intermetallic RhIr3Ga4 [P4/mmm, No. 123] by ML-DFT (r2SCAN) => absorption of a small sphere in water (700 to 1350 nm) 6.65 μm²/μm³